Properties predicted by machine learning for materials that may not exist (not first-principles results)

formula & functional & remark & result \\
\hline
interface of BaSn$_{0.75}$Ti$_{0.25}$O$_3$ with YLuO$_3$ grown on KNbO$_3$(001) & an ML model of a dielectric-dependent hybrid + SOC & this method failed a lab check & valence-band edge of BaSn$_{0.75}$Ti$_{0.25}$O$_3$ above that of YLuO$_3$ -0.86 eV \\
interface of LaSc$_{0.75}$Lu$_{0.25}$O$_3$ with KTaO$_3$ grown on KNb$_{0.75}$Sb$_{0.25}$O$_3$(001) & an ML model of a dielectric-dependent hybrid + SOC & this method failed a lab check & valence-band edge of LaSc$_{0.75}$Lu$_{0.25}$O$_3$ above that of KTaO$_3$ 0.32 eV \\
LaYO3/BaZr0.25Ti0.75O3 on NdScO3(001) & an ML model of a dielectric-dependent hybrid + SOC & this method failed a lab check & valence-band edge of LaYO$_3$ above that of BaZr$_{0.25}$Ti$_{0.75}$O$_3$ -0.09 eV \\
interface of KTa$_{0.5}$Sb$_{0.5}$O$_3$ with YScO$_3$ grown on KTaO$_3$(001) & an ML model of a dielectric-dependent hybrid + SOC & this method failed a lab check & valence-band edge of KTa$_{0.5}$Sb$_{0.5}$O$_3$ above that of YScO$_3$ -0.43 eV \\
interface of β-(Al$_{0.125}$Ga$_{0.875}$)$_2$O$_3$ with β-Al$_{1.25}$In$_{0.25}$Ga$_{0.5}$O$_3$ grown on β-AlGaO$_3$(−201) & an ML model of a dielectric-dependent hybrid + SOC & this method failed a lab check & valence-band edge of β-Al$_{0.25}$Ga$_{1.75}$O$_3$ above that of β-Al$_{1.25}$In$_{0.25}$Ga$_{0.5}$O$_3$ 0.04 eV \\
interface of β-(Al$_{0.375}$Ga$_{0.625}$)$_2$O$_3$ with β-AlLuO$_3$ grown on β-Al$_{1.5}$In$_{0.5}$O$_3$(001) & an ML model of a dielectric-dependent hybrid + SOC & this method failed a lab check & valence-band edge of β-Al$_{0.75}$Ga$_{1.25}$O$_3$ above that of β-AlLuO$_3$ -0.19 eV \\
interface of LaAl$_{0.5}$Sc$_{0.5}$O$_3$ with YScO$_3$ grown on YInO$_3$(001) & an ML model of a dielectric-dependent hybrid + SOC & this method failed a lab check & valence-band edge of LaAl$_{0.5}$Sc$_{0.5}$O$_3$ above that of YScO$_3$ -0.08 eV \\
interface of CaSnO$_3$ with CaHf$_{0.5}$Sn$_{0.5}$O$_3$ grown on PbHfO$_3$(001) & an ML model of a dielectric-dependent hybrid + SOC & this method failed a lab check & valence-band edge of CaSnO$_3$ above that of CaHf$_{0.5}$Sn$_{0.5}$O$_3$ -0.01 eV \\
interface of LaAl$_{0.5}$Sc$_{0.5}$O$_3$ with YScO$_3$ grown on K$_{0.5}$Na$_{0.5}$TaO$_3$(001) & an ML model of a dielectric-dependent hybrid + SOC & this method failed a lab check & valence-band edge of LaAl$_{0.5}$Sc$_{0.5}$O$_3$ above that of YScO$_3$ -0.06 eV \\
LaGaO3/PbHf0.5Ti0.5O3 on KTa0.5Sb0.5O3(001) & an ML model of a dielectric-dependent hybrid + SOC & this method failed a lab check & valence-band edge of LaGaO$_3$ above that of PbHf$_{0.5}$Ti$_{0.5}$O$_3$ -1.00 eV \\
interface of Ba$_{0.5}$Sr$_{0.5}$ZrO$_3$ with SrZrO$_3$ grown on LaAl$_{0.5}$Y$_{0.5}$O$_3$(001) & an ML model of a dielectric-dependent hybrid + SOC & this method failed a lab check & valence-band edge of Ba$_{0.5}$Sr$_{0.5}$ZrO$_3$ above that of SrZrO$_3$ 0.06 eV \\
interface of NaTaO$_3$ with CaHfO$_3$ grown on K$_{0.5}$Ag$_{0.5}$Nb$_{0.75}$Sb$_{0.25}$O$_3$(001) & an ML model of a dielectric-dependent hybrid + SOC & this method failed a lab check & valence-band edge of NaTaO$_3$ above that of CaHfO$_3$ 0.23 eV \\
Ba0.5Sr0.5Ti0.5Ge0.5O3/AgSbO3 on SrTiO3(001) & an ML model of a dielectric-dependent hybrid + SOC & this method failed a lab check & valence-band edge of Ba$_{0.5}$Sr$_{0.5}$Ti$_{0.5}$Ge$_{0.5}$O$_3$ above that of AgSbO$_3$ -0.53 eV \\
interface of Ba$_{0.5}$Sr$_{0.5}$TiO$_3$ with LaInO$_3$ grown on K$_{0.5}$Ag$_{0.5}$SbO$_3$(001) & an ML model of a dielectric-dependent hybrid + SOC & this method failed a lab check & valence-band edge of Ba$_{0.5}$Sr$_{0.5}$TiO$_3$ above that of LaInO$_3$ 0.14 eV \\
interface of NaTaO$_3$ with KTaO$_3$ grown on NaTa$_{0.5}$Sb$_{0.5}$O$_3$(001) & an ML model of a dielectric-dependent hybrid + SOC & this method failed a lab check & valence-band edge of NaTaO$_3$ above that of KTaO$_3$ -0.12 eV \\
interface of La$_{0.5}$Bi$_{0.5}$Ga$_{0.5}$In$_{0.5}$O$_3$ with LaScO$_3$ grown on KTaO$_3$(001) & an ML model of a dielectric-dependent hybrid + SOC & this method failed a lab check & valence-band edge of La$_{0.5}$Bi$_{0.5}$Ga$_{0.5}$In$_{0.5}$O$_3$ above that of LaScO$_3$ 0.72 eV \\
interface of β-Al$_{0.5}$In$_{0.25}$Ga$_{1.25}$O$_3$ with β-AlGaO$_3$ grown on β-Al$_{0.25}$Ga$_{1.75}$O$_3$(−201) & an ML model of a dielectric-dependent hybrid + SOC & this method failed a lab check & valence-band edge of β-Al$_{0.5}$In$_{0.25}$Ga$_{1.25}$O$_3$ above that of β-AlGaO$_3$ 0.36 eV \\
interface of YAlO$_3$ with LaAlO$_3$ grown on LaAl$_{0.75}$Sc$_{0.25}$O$_3$(001) & an ML model of a dielectric-dependent hybrid + SOC & this method failed a lab check & valence-band edge of YAlO$_3$ above that of LaAlO$_3$ -0.25 eV \\
interface of BiScO$_3$ with La$_{0.5}$Bi$_{0.5}$LuO$_3$ grown on K$_{0.5}$Na$_{0.5}$Ta$_{0.5}$Nb$_{0.5}$O$_3$(001) & an ML model of a dielectric-dependent hybrid + SOC & this method failed a lab check & valence-band edge of BiScO$_3$ above that of La$_{0.5}$Bi$_{0.5}$LuO$_3$ -0.21 eV \\
PbSnO3/PbZr0.75Sn0.25O3 on SrTiO3(001) & an ML model of a dielectric-dependent hybrid + SOC & this method failed a lab check & valence-band edge of PbSnO$_3$ above that of PbZr$_{0.75}$Sn$_{0.25}$O$_3$ -0.20 eV \\
KTaO3/SrHfO3 on KTa0.5Nb0.5O3(001) & an ML model of a dielectric-dependent hybrid + SOC & this method failed a lab check & valence-band edge of KTaO$_3$ above that of SrHfO$_3$ 0.19 eV \\
PbTi0.25Ge0.75O3/LaAl0.25In0.75O3 on K0.5Ag0.5NbO3(001) & an ML model of a dielectric-dependent hybrid + SOC & this method failed a lab check & valence-band edge of PbTi$_{0.25}$Ge$_{0.75}$O$_3$ above that of LaAl$_{0.25}$In$_{0.75}$O$_3$ 0.70 eV \\
interface of CaSnO$_3$ with CaZr$_{0.5}$Sn$_{0.5}$O$_3$ grown on NaTa$_{0.25}$Sb$_{0.75}$O$_3$(001) & an ML model of a dielectric-dependent hybrid + SOC & this method failed a lab check & valence-band edge of CaSnO$_3$ above that of CaZr$_{0.5}$Sn$_{0.5}$O$_3$ -0.12 eV \\
interface of BaTiO$_3$ with K$_{0.5}$Ag$_{0.5}$TaO$_3$ grown on LaAlO$_3$(001) & an ML model of a dielectric-dependent hybrid + SOC & this method failed a lab check & valence-band edge of BaTiO$_3$ above that of K$_{0.5}$Ag$_{0.5}$TaO$_3$ -0.05 eV \\
β-AlIn0.25Ga0.75O3/β-Al0.25In0.25Ga1.5O3 on β-Al0.5In0.25Ga1.25O3(010) & an ML model of a dielectric-dependent hybrid + SOC & this method failed a lab check & valence-band edge of β-AlIn$_{0.25}$Ga$_{0.75}$O$_3$ above that of β-Al$_{0.25}$In$_{0.25}$Ga$_{1.5}$O$_3$ -0.10 eV \\
interface of La$_{0.5}$Bi$_{0.5}$InO$_3$ with BaSnO$_3$ grown on BaSn$_{0.5}$Ti$_{0.5}$O$_3$(001) & an ML model of a dielectric-dependent hybrid + SOC & this method failed a lab check & valence-band edge of La$_{0.5}$Bi$_{0.5}$InO$_3$ above that of BaSnO$_3$ 1.33 eV \\
interface of β-(Al$_{0.25}$Ga$_{0.75}$)$_2$O$_3$ with β-(Al$_{0.625}$Ga$_{0.375}$)$_2$O$_3$ grown on β-Ga$_2$O$_3$(−201) & an ML model of a dielectric-dependent hybrid + SOC & this method failed a lab check & valence-band edge of β-Al$_{0.5}$Ga$_{1.5}$O$_3$ above that of β-Al$_{1.25}$Ga$_{0.75}$O$_3$ 0.25 eV \\
NaSb0.5Ta0.5O3/NaSbO3, (001) orientation, at the in-plane lattice constant of BiAl0.75Sc0.25O3 & an ML model of a dielectric-dependent hybrid + SOC & this method failed a lab check & valence-band edge of NaTa$_{0.5}$Sb$_{0.5}$O$_3$ above that of NaSbO$_3$ 0.16 eV \\
interface of LaGaO$_3$ with Ca$_{0.5}$Pb$_{0.5}$SnO$_3$ grown on BiScO$_3$(001) & an ML model of a dielectric-dependent hybrid + SOC & this method failed a lab check & valence-band edge of LaGaO$_3$ above that of Ca$_{0.5}$Pb$_{0.5}$SnO$_3$ -0.69 eV \\
NaSbO3/BiGa0.25Al0.75O3, (001) orientation, at the in-plane lattice constant of SrTiO3 & an ML model of a dielectric-dependent hybrid + SOC & this method failed a lab check & valence-band edge of NaSbO$_3$ above that of BiAl$_{0.75}$Ga$_{0.25}$O$_3$ -1.52 eV \\
LaAl0.5Sc0.5O3/SrHf0.25Sn0.75O3 on LaScO3(001) & an ML model of a dielectric-dependent hybrid + SOC & this method failed a lab check & valence-band edge of LaAl$_{0.5}$Sc$_{0.5}$O$_3$ above that of SrHf$_{0.25}$Sn$_{0.75}$O$_3$ 0.61 eV \\
β-Al0.75In0.25GaO3/β-Al1.25In0.25Ga0.5O3 on β-Al0.25In0.5Ga1.25O3(010) & an ML model of a dielectric-dependent hybrid + SOC & this method failed a lab check & valence-band edge of β-Al$_{0.75}$In$_{0.25}$GaO$_3$ above that of β-Al$_{1.25}$In$_{0.25}$Ga$_{0.5}$O$_3$ 0.17 eV \\